At the ML-r2SCAN+rVV10 level, a neutral O vacancy (V(O)) in C₂₄H₂₈N₄O₁₄ (P1, no. 1) (O-rich chemical potentials) shows a ΔE_f of 1.93 eV.
At the ML-DFT-r2SCAN level, a neutral Mg vacancy in LaY2MgO (P4/mmm) (Mg-rich) shows a ΔE_f of 1.90 eV.
At the ML-r2SCAN+rVV10 level, a neutral Ga vacancy (V(Ga)) in Ga₂SiS (I4̄2d, no. 122) (Ga-rich chemical potentials) shows a ΔE_f of 2.41 eV.
At the ML-r2SCAN+rVV10 level, a neutral Ta vacancy (V(Ta)) in Ta₄PtTe₄ (Pbam, no. 55) (Ta-rich chemical potentials) shows a ΔE_f of 2.84 eV.
At the ML-DFT-r2SCAN level, a neutral Ba vacancy (V(Ba)) in BaNiSe₂ (P4/nmm, no. 129) (Ba-rich chemical potentials) shows a ΔE_f of 5.83 eV.
According to ML-DFT-r2SCAN, a neutral Ba vacancy (V(Ba)) in BaAl₄Te₇ (Pmn2₁, no. 31) (Ba-rich chemical potentials) has a ΔE_f of 5.65 eV.
According to ML-DFT-r2SCAN, a neutral Ga vacancy (V(Ga)) in Au₃Ga₄Al₂ (Immm, no. 71) (Ga-rich chemical potentials) has a ΔE_f of 0.81 eV.
According to ML-DFT-r2SCAN, a neutral Rh vacancy in MnFe4Rh2P (I4/mcm) (Rh-rich) has a ΔE_f of 1.41 eV.
At the ML-DFT-r2SCAN level, a neutral Ge vacancy (V(Ge)) in Ca₄Al₂Ge₂O₁₁ (C2, no. 5) (Ge-rich chemical potentials) shows a ΔE_f of 8.35 eV.
At the ML-DFT-r2SCAN level, a neutral Sr vacancy in Sr3ScInSb4 (C2) (Sr-rich) shows a ΔE_f of 3.89 eV.
At the ML-r2SCAN+rVV10 level, a neutral Se vacancy (V(Se)) in Sr₃Be₂As₂Se₂ (Pnnm, no. 58) (Se-rich chemical potentials) shows a ΔE_f of 5.14 eV.
According to ML-DFT-r2SCAN, a neutral Ca vacancy (V(Ca)) in Ca₂Bi₂O₂S₃ (C2/m, no. 12) (Ca-rich chemical potentials) has a ΔE_f of 7.10 eV.
At the ML-DFT-r2SCAN level, a neutral Ni vacancy (V(Ni)) in TaNiCrIr (Pmmm, no. 47) (Ni-rich chemical potentials) shows a ΔE_f of 2.36 eV.
According to ML-DFT-r2SCAN, a neutral Ga vacancy (V(Ga)) in Sc₃RuGa₃ (Pnma, no. 62) (Ga-rich chemical potentials) has a ΔE_f of 2.04 eV.
At the ML-DFT-r2SCAN level, a neutral O vacancy (V(O)) in La₅CuTi₃O₁₅ (P3c1, no. 158) (O-rich chemical potentials) shows a ΔE_f of 1.26 eV.
At the ML-DFT-r2SCAN level, a neutral Mn vacancy (V(Mn)) in Ni₂Mn₂Cr₂O₉ (P3̄c1, no. 165) (Mn-rich chemical potentials) shows a ΔE_f of 6.72 eV.